Every entry in this file is a machine-learned estimate of what the listed functional would return, not a calculated or measured result. Some random noise has been added.

For a single B atom replacing Mo with the Te_S substitutional defect as its nearest neighbour in monolayer MoS2, the ML-predicted HSE06 pair dissociation energy (energy needed to split the neutral pair into isolated neutral defects) is about 0.9 eV.
As for an extra Hf atom between lattice sites next to one H atom in place of a host O atom in wurtzite ZnO, the defect-pair binding energy (all species neutral, positive for attraction) with ML-predicted HSE06 comes out at 1.0 eV.
Checked the ML-predicted HSE06 binding energy (energy released when two neutral defects form a neutral pair) for the 1NN complex of substitutional Mg on the Si site with the H_i defect in Si3N4 and got about 4.5 eV.
For a system consisting of the first-neighbour pair formed by a single Ba atom replacing Ti and substitutional Ga on the Ti site in TiO2 (I41/amd) (remark: all defects neutral), the ML-predicted HSE06 defect-defect binding energy is -0.2 eV.
Property: pairwise binding energy; system: the nearest-neighbour configuration of the Nb-on-Si substitution and the Na_i defect in HfSiO4 (I41/amd) (remark: all defects neutral); ML-predicted HSE06 value: 0.6 eV.
What does ML-predicted HSE06 give for the binding energy of a single Te atom replacing O in the first coordination shell of a single Zr interstitial in polar orthorhombic HfO2 (remark: all defects neutral)? 0.77 eV.
This section concerns Nb on the Mg sublattice directly beside one Hf atom in place of a host Mg atom in MgO (remark: all defects neutral), whose binding energy in ML-predicted HSE06 is about 2.5 eV.
Note that the ML-predicted HSE06 defect-pair binding energy (all species neutral, positive for attraction) for Te at a site normally held by P next to the Ti_In substitutional defect in zinc-blende InP is 0.3 eV.
